Estimates from a network trained on simulations (not simulated directly):

Within ML-r²SCAN with HSE06 band edges, an O-on-P substitution in AlGaMg6Li6P8 (F-43m) (in the growth that favours it most) (remark: further charges may be stable) is found to have a formation energy with Fermi level in mid gap of 1.85 eV. Within an ML model of a dielectric-dependent hybrid with spin–orbit coupling, the β-Al1.25In0.25Ga0.5O3/β-Al1.5Ga0.5O3 interface on a (−201) β-Ga2O3 substrate (remark: this method failed a lab check) is found to have a hole barrier from the first layer into the second of 0.26 eV.